formula & symmetry & case & theory & remark & result \\
\hline
MgZnSn intermetallic & Pnma & - & ML-r2SCAN & - & bulk modulus 56 GPa \\
a-ZrYO$_x$N$_y$ (Zr:Y = 57:43, O:N = 70:30) & - & - & ML-r2SCAN & a learned potential made the glass & static dielectric constant 24 \\
calcium ytterbium tin antimonide CaYbSn$_2$Sb & Imm2 & - & ML-r²SCAN+rVV10 & - & formation energy -0.7 eV per atom \\
InAs(111)A/CuInTe$_2$(110) heterostructure & - & - & ML-r²SCAN+rVV10 with HSE06 band edges & - & valence offset (film less substrate) -0.1 eV \\
tin nickel oxide SnNiO$_3$ & P6$_3$mc & - & ML-HSE06 & - & estimated band gap 2.7 eV \\
Sb (antimony) & R$\bar{3}$m & isolated Zr impurity & ML-r²SCAN+rVV10 & - & heat of solution from its element 0.3 eV \\
rubidium lithium palladium fluoride RbLiPdF$_6$ & C2 & - & ML-r2SCAN & - & electron effective mass 18 electron masses \\
SrTeS3 & Pna21 & (100) surface & ML-r²SCAN+rVV10 & - & ionization energy 5.3 eV \\
Au (gold) & - & isolated Zn impurity & ML-r2SCAN & - & heat of solution from its element -0.5 eV \\
AuNa$_2$B$_5$O$_9$ & P2$_1$2$_1$2$_1$ & - & ML-r2SCAN & without LO-TO splitting & highest zone-center phonon 1503 cm⁻¹ \\
amorphous La78Sc13Al9 oxide & - & - & ML-r²SCAN with HSE06's shift & a learned potential made the glass; this method failed a lab check & estimated Tauc gap 5.1 eV \\
Al$_7$P$_5$Se$_3$ (010) & Pmc2$_1$ & - & ML-r²SCAN+rVV10 & - & ionization energy 5.9 eV \\
AlGaP (Al fraction 0.5625)/In$_{0.875}$Ga$_{0.125}$As$_{0.875}$Sb$_{0.125}$ heterostructure, pseudomorphic on GaAs(001) & - & - & ML-HSE06 + spin-orbit coupling & this method failed a lab check & electron barrier from the first layer into the second -0.5 eV \\
LiReO$_4$ (lithium perrhenate) & Cmcm & Fe on the Li site ($\mathrm{Fe_{Li}}$), growth conditions giving the lowest defect formation energy & ML-r²SCAN+rVV10 with HSE06 band edges & further charges may be stable & formation energy with Fermi level in mid gap 0.4 eV \\
Cu$_{14}$CoMnAs$_8$F$_8$ (01$\bar{1}$) & P1 & - & ML-r²SCAN+rVV10 & - & surface energy 0.5 J/m² \\
Au(100)/InGaAs$_2$(112) [zincblende (110)] stack & - & - & ML-r²SCAN+rVV10 with HSE06 band edges & this method failed a lab check & electron barrier 0.1 eV \\
P4/mmm FePd(101) on Fd-3m Gd2Sn2O7(110) & - & - & ML-r²SCAN+rVV10 with HSE06 band edges & this method failed a lab check; 4f levels left out & electron barrier 1.4 eV \\
HfGa3 on Cd2SeTe(001) & - & - & ML-r²SCAN with HSE06 band edges & this method failed a lab check & electron barrier 0.0 eV \\
Li$_2$WO$_4$ (lithium tungstate) & P$\bar{1}$ & migration of the W vacancy, ion charge: 3, path: the easiest & ML-HSE06 on a learned potential's paths & - & migration barrier 1.8 eV \\
barium rhodium silicide Ba$_2$RhSi & R3m & - & ML-r²SCAN+rVV10 & - & bulk modulus 21 GPa \\
ScGdRb$_3$Cs$_3$O$_6$ & P4/mmm & - & ML-r²SCAN+U & - & electron effective mass 0.5 electron masses \\
Zr (zirconium) & P6/mmm & isolated Sn impurity & ML-r2SCAN & - & heat of solution from its element -1.2 eV \\
Pm-3m TiRe(110) on Fm-3m GeTe(100) & - & - & ML-r²SCAN+rVV10 & this method failed a lab check & work of separation 2.8 J/m² \\
Mg$_3$Sb$_2$(0001)/CaB$_2$O$_4$(001) heterostructure & - & - & ML-r²SCAN+rVV10 with HSE06 band edges & - & valence offset (film less substrate) 5.1 eV \\
NaTaO$_3$/LaScO$_3$ heterostructure, pseudomorphic on Ba$_{0.5}$Pb$_{0.5}$TiO$_3$(001) & - & - & an ML model of a dielectric-dependent hybrid + spin-orbit coupling & this method failed a lab check & electron barrier from the first layer into the second 2.2 eV \\
SiO$_2$/HfO$_2$ (amorphous, oxide dipole layer with Rb/Sc = 75/25) & - & - & ML-r2SCAN & a learned potential made the glass; this method failed a lab check; the HfO2 is largely crystalline & threshold shift -1.67 V \\
SrSnO3/K0.5Na0.5NbO3 on PbSnO3(001) & - & - & an ML model of a dielectric-dependent hybrid + spin-orbit coupling & this method failed a lab check & electron barrier from the first layer into the second -0.6 eV \\
GaIn/a-Al$_2$O$_3$ interface, with 4.5 interfacial O atoms per nm² & - & - & ML-r2SCAN & a learned potential made the glass; this method failed a lab check & effective work function 4.7 eV \\
Ag2SO4 & P63 & - & ML-r2SCAN & - & static dielectric constant 8 \\
Fm-3m Au(100) on F-43m GaP(110) & - & - & ML-r²SCAN+rVV10 with HSE06 band edges & this method failed a lab check & electron barrier 1.4 eV \\
AlPSb (Sb fraction 0.75)/InP heterostructure, pseudomorphic on GaSb(001) & - & - & ML-HSE06 + spin-orbit coupling & this method failed a lab check & electron barrier from the first layer into the second -0.6 eV \\
FeCoSb$_4$O$_{12}$ (131) & Cmmm & - & ML-RPBE & - & adsorption energy of O by RPBE 1.8 eV \\